crystal & symmetry & system & theory & remark & result \\
\hline
orthorhombic CaBiZnO2(PO4) & Pnma & - & ML-DFT-r2SCAN & - & shear modulus 40 GPa \\
tetragonal Ni12Pt3Al & P4/mmm & - & ML-DFT-r2SCAN & - & shear modulus 95 GPa \\
amorphous Al96N4 at 2.368 g/cm³ & - & - & ML-DFT-r2SCAN & a learned potential made the glass & static dielectric constant 16 \\
orthorhombic Ru2SnP & Pbca & (210) slab & ML-DFT-r2SCAN & - & work function 4.7 eV \\
orthorhombic In4S3 & Pnnm & V_S^×, S-rich & ML-r²SCAN+rVV10 & - & formation energy 2.2 eV \\
Y2FeCo & I41md & - & ML-DFT-r2SCAN & - & formation energy 0.0 eV per atom \\
Ni3Sb on ZnO(0001) & - & - & ML-r²SCAN with HSE06 band edges & this method failed a lab check & electron barrier -0.2 eV \\
crystalline NbTaC2 on amorphous ZrO2 with 7 O/nm² between them & - & - & ML-DFT-r2SCAN & a learned potential made the glass & unrelaxed work of separation 2.9 J/m² \\
tetragonal KLiMnSe2 & I-4m2 & (114) slab & ML-DFT-r2SCAN & - & ionization energy 4.2 eV \\
P63/mmc Co(0001) on P63/mmc SrCuAs(10-10) & - & - & ML-r²SCAN+rVV10 with HSE06 band edges & this method failed a lab check & electron barrier 0.7 eV \\
rhombohedral lithium metavanadate & R-3 & (0001) slab & ML-DFT-r2SCAN & - & ionization energy 6.7 eV \\
orthorhombic Sn2PoO6 & Pnma & - & ML-DFT-HSE06 & - & static dielectric constant 32 \\